compound & symmetry & case & method & remark & result \\
\hline
SrNi$_2$(TaO$_4$)$_2$ & R$\bar{3}$ & - & ML-r2SCAN+U & - & shear modulus μ 40.1 GPa \\
C$_{49}$-TiSi$_2$/β-Ga$_2$O$_3$ (100) metal-semiconductor junction & - & - & ML-DFT-r2SCAN & - & interface energy per unit area -1.55 J/m² \\
a-Si$_{22.7}$Mg$_{18}$Ti$_{2.1}$O$_{36.6}$N$_{20.6}$ & - & - & ML-DFT-HSE06 & a learned potential made the glass & predicted bandgap with tail states 3.58 eV \\
In$_3$AgHg$_2$Se$_3$S$_4$ & P2$_1$ & Na-on-Hg substitution (Na$_\text{Hg}$) & an ML model of the study of a defect (r2SCAN, against HSE06's band edges, with one trapped carrier's self-interaction removed) & further charges may be stable & defect formation energy for a midgap Fermi level, minimized over the allowed atomic chemical potentials 0.67 eV \\
Pt$_3$Co$_{20}$Na$_6$ & Fm$\bar{3}$m & - & ML-DFT-r2SCAN & - & α$_V$/3 at 300 K 17.4 ppm/K \\
BiInTe$_3$ & Pnma & antisite Te on the In sublattice (Te$_\text{In}$), optimal growth conditions for forming the defect & ML-r2SCAN+rVV10 with HSE06 band edges & further charges may be stable & formation energy for E$_F$ in the middle of the band gap 0.82 eV \\
NaTaO3/Ba0.5Pb0.5Sn0.25Ti0.75O3 on YGaO3(001) & - & - & an ML model of a dielectric-dependent hybrid with spin–orbit coupling & this method failed a lab check & VBO (NaTaO$_3$ relative to Ba$_{0.5}$Pb$_{0.5}$Sn$_{0.25}$Ti$_{0.75}$O$_3$) -1.27 eV \\
aluminum arsenide/Zn$_x$Mg$_{1-x}$S (x = 0.1875) heterojunction, pseudomorphic on GaAs(001) & - & - & ML-HSE06 with spin–orbit coupling & this method failed a lab check & CBO (Zn$_{0.1875}$Mg$_{0.8125}$S relative to AlAs) 0.12 eV \\
Sr$_2$TiRuO$_6$ & C2/m & (1 1 0) facet & ML-DFT-r2SCAN & - & electron work function 3.40 eV \\
Ti$_3$Mn$_{10}$O$_{16}$ & P1 & - & ML-r2SCAN+U & - & E$_{form}$ -2.37 eV per atom \\
NaSAl$_2$O$_4$ & P$\bar{6}$m2 & N-on-S substitution (N$_\text{S}$), optimal growth conditions for forming the defect & ML-r2SCAN with HSE06 band edges & further charges may be stable & formation energy for E$_F$ in the middle of the band gap 2.76 eV \\
Ca2(O2)Cl3 & C2/m & - & ML-DFT-r2SCAN & - & CBM effective mass 24.9 m_0 \\